Compound  Space group  Case  Theory  Remark  Result
YInO3  P63cm  -  ML-r2SCAN meta-GGA  -  conduction-band effective mass 0.39 mₑ
La17GdO24ICl5  P1  -  ML-HSE06 hybrid DFT  -  enthalpy of formation -3.42 eV/atom
Fe$_{4}$GeO$_{8}$ (0 2 1)  C2/m  -  ML-r2SCAN+U  -  VBM depth below vacuum 6.95 eV
ZnNi$_{3}$Cu$_{2}$  P6/mmm  -  ML-r2SCAN meta-GGA  -  shear modulus G 68 GPa
ScCr$_{2}$SbO$_{8}$  Cm  -  ML-r2SCAN+U  -  conduction-band effective mass 5.2 mₑ
a-Mo$_{0.46}$Ta$_{0.38}$Zr$_{0.16}$  -  -  ML-r2SCAN meta-GGA  a learned potential made the glass; the modulus is about 15% above a fully relaxed glass's  E 123 GPa
Ni2PtAl  Fm-3m  Al and Pt on each other's sites, charge: 0  ML-r2SCAN meta-GGA  -  E$_{f}$ (close antisite pair) 0.99 eV
amorphous Al43Mg43Sc14 oxide  -  -  ML-r2SCAN meta-GGA  a learned potential made the glass  formation energy per atom (ΔE$_{f}$) -3.08 eV/atom
ScIr on ZnS(110)  -  -  ML-r2SCAN meta-GGA  -  interfacial energy γ 0.13 J/m²
Rb2GeTe5  I4/mcm  (321) surface  an ML model of the study of adsorption in HSE06 (starting from r2SCAN+rVV10's structures)  -  ΔE_S* (HSE06) 0.30 eV
Zr$_{3}$GeAs$_{5}$ (1 1 0)  Pm  -  an ML model of the study of adsorption in HSE06 (starting from r2SCAN's structures)  -  ΔE$_{ads}$(H$_{2}$O) at the HSE06 level -0.81 eV
TmPt$_{7}$  Fm-3m  -  ML-r2SCAN meta-GGA  -  plasma frequency 5.66 eV